Properties predicted by machine learning

When RuSi₄O₄F₆ [No. 2] is calculated with ML-r²SCAN+rVV10, the Debye sound velocity vD is 2.51 km s⁻¹. When Sn2Co5Ag [I4/mmm] is calculated with ML-DFT (r2SCAN), the Debye sound velocity vD is 2.90 km s⁻¹. We ran ML-DFT (r2SCAN) on Ir₅PdAl₄ [No. 123] and found that its Debye sound velocity vD is 3.19 km s⁻¹. When TlIn₅Se₆ [No. 1] is calculated with ML-r²SCAN+rVV10, the Debye sound velocity vD is 1.62 km s⁻¹. When Hf₅Al₃ [No. 123] is calculated with ML-DFT (r2SCAN), the Debye sound velocity vD is 2.68 km s⁻¹. When C₇H₂₀ClO₂PGe₂ [No. 2] is calculated with ML-r²SCAN+rVV10, the Debye sound velocity vD is 1.86 km s⁻¹. We ran ML-DFT (r2SCAN) on Ta2Rh5Ir [Amm2] and found that its Debye sound velocity vD is 3.53 km s⁻¹. We ran ML-DFT (r2SCAN) on Nd₂Rh₂AlC [No. 71] and found that its Debye sound velocity vD is 2.33 km s⁻¹. We ran ML-DFT (r2SCAN) on F₂AgSi₃ [No. 69] and found that its Debye sound velocity vD is 2.78 km s⁻¹. We ran ML-DFT (r2SCAN) on LiIr₄Si₄ [No. 164] and found that its Debye sound velocity vD is 2.76 km s⁻¹. We ran ML-DFT (r2SCAN) on RhPd₃Ge₄ [No. 6] and found that its Debye sound velocity vD is 2.82 km s⁻¹. We ran ML-DFT (r2SCAN) on Ti₆SbLa₂ [No. 162] and found that its Debye sound velocity vD is 2.57 km s⁻¹. When Sc₅PSeS₄ [No. 12] is calculated with ML-DFT (r2SCAN), the Debye sound velocity vD is 4.45 km s⁻¹. When YPt₄Zn₂Al [No. 166] is calculated with ML-DFT (r2SCAN), the Debye sound velocity vD is 1.93 km s⁻¹. When Ga2Sr3 [Cc] is calculated with ML-r²SCAN+rVV10, the Debye sound velocity vD is 2.10 km s⁻¹. We ran ML-r²SCAN+rVV10 on Sr2CaAu2Ge2 [R-3m] and found that its Debye sound velocity vD is 1.91 km s⁻¹. When Zn₃Ca₂O₇ [No. 36] is calculated with ML-r²SCAN+U, the Debye sound velocity vD is 3.48 km s⁻¹. We ran ML-DFT (r2SCAN) on Si₆AsO₈ [No. 225] and found that its Debye sound velocity vD is 4.77 km s⁻¹. When TlCaLaBr₆ [No. 163] is calculated with ML-r²SCAN+rVV10, the Debye sound velocity vD is 1.43 km s⁻¹. When ordered YSe₀.₇₅Te₀.₂₅ [No. 221] is calculated with ML-r²SCAN+rVV10, the Debye sound velocity vD is 2.64 km s⁻¹. We ran ML-DFT (r2SCAN) on MnRh₂Co₅ [No. 139] and found that its Debye sound velocity vD is 3.47 km s⁻¹. When Dy₂Ta₅Nb₄V₅ [No. 67] is calculated with ML-DFT (r2SCAN), the Debye sound velocity vD is 2.18 km s⁻¹. We ran ML-DFT (r2SCAN) on DyPd₃Y₉ [No. 155] and found that its Debye sound velocity vD is 2.00 km s⁻¹. When ZrNb₂Si₂ [No. 127] is calculated with ML-DFT (r2SCAN), the Debye sound velocity vD is 4.77 km s⁻¹. When BaLiYTe₃ [No. 11] is calculated with ML-r²SCAN+rVV10, the Debye sound velocity vD is 2.19 km s⁻¹. When Sc₅Ga₂Pd [No. 140] is calculated with ML-DFT (r2SCAN), the Debye sound velocity vD is 2.88 km s⁻¹. We ran ML-DFT (r2SCAN) on Li₅AlTe₄ [No. 11] and found that its Debye sound velocity vD is 1.90 km s⁻¹. We ran ML-r²SCAN+rVV10 on ordered Ba₀.₇₅Sr₀.₂₅Mg₂Al₂ [No. 164] and found that its Debye sound velocity vD is 3.42 km s⁻¹. When Mg₆PdGa₂ [No. 189] is calculated with ML-DFT (r2SCAN), the Debye sound velocity vD is 3.16 km s⁻¹. When MnCo₂(SbO₄)₂ [No. 2] is calculated with ML-r²SCAN+U, the Debye sound velocity vD is 3.43 km s⁻¹. We ran ML-DFT (r2SCAN) on HfSi₆ [No. 71] and found that its Debye sound velocity vD is 4.38 km s⁻¹. We ran ML-DFT (r2SCAN) on Sc₂Mo₆N₉ [No. 193] and found that its Debye sound velocity vD is 5.44 km s⁻¹.